{"formula": "barium silver antimonide Ba2AgSb", "sg": "Fm-3m", "case": "oxygen substituting for antimony (O_{Sb}), in the growth environment that most promotes this defect", "xc": "ML-r2SCAN+rVV10 with HSE06 band edges", "remark": "further charges may be stable", "ΔEf(q = +1) with the Fermi energy at the VBM [eV]": 2.19}
{"formula": "As4CdGa2Ge", "sg": "I-42m", "case": "germanium-on-gallium antisite defect (Ge_{Ga}), in the growth environment that most promotes this defect", "xc": "ML-r2SCAN+rVV10 with HSE06 band edges", "remark": "further charges may be stable", "ΔEf(q = +1) with the Fermi energy at the VBM [eV]": -0.21}